Surrogate-model predictions

compound, functional, remark, result
I4/mmm indium(101) grown on Pm3̄m neodymium hexaboride (111), estimated r2SCAN+rVV10, -, work of separation (WoS) 1.01 J m⁻²
cerium(111) in contact with zircon-structured yttrium orthovanadate (100), estimated r2SCAN+rVV10, this method failed a lab check: a work of adhesion's change between two substrates, interfacial cleavage energy 1.76 J m⁻²
P-43n Ag3PO4(110) on Fd-3m MgAl2O4(110), estimated r2SCAN+rVV10, -, work of separation (WoS) 1.22 J m⁻²
CuAu(101) in contact with monoclinic tungsten trioxide-structured tungsten trioxide (010), estimated r2SCAN+rVV10, this method failed a lab check: a work of adhesion's change between two substrates, interfacial cleavage energy 0.47 J m⁻²
Fd-3m LaMg2(111) on R-3m Ti8C5(0001), estimated r2SCAN+rVV10, -, work of separation (WoS) 3.29 J m⁻²
C2/c lanthanum niobate (110) grown on Pnma SrGd₂O₄(001), estimated r2SCAN+rVV10, -, work of separation (WoS) 1.1 J m⁻²
C2/m tantalum diantimonide (201̄) grown on R3̄m Bi₃Se₄(0001), estimated r2SCAN+rVV10, -, work of separation (WoS) 0.32 J m⁻²
Im3̄m chromium(110) grown on Fm3̄m hafnium carbide (100), estimated r2SCAN+rVV10, -, work of separation (WoS) 3.18 J m⁻²
Pbam Y₄C₅(010) grown on Fm3̄m nickel(110), estimated r2SCAN+rVV10, -, work of separation (WoS) 3.56 J m⁻²
Imm2 Cu₂SnTe₃(010) grown on P4̄m2 AlInAs₂(112) [zincblende (110)], estimated r2SCAN+rVV10, this method failed a lab check: work of separation, work of separation (WoS) 1.11 J m⁻²
scandium(0001) in contact with zircon-structured yttrium orthovanadate (100), estimated r2SCAN+rVV10, this method failed a lab check: a work of adhesion's change between two substrates, interfacial cleavage energy 2.99 J m⁻²
I4̄2d zinc tin arsenide (110) grown on Fm3̄m barium telluride (100), estimated r2SCAN+rVV10, -, work of separation (WoS) 0.42 J m⁻²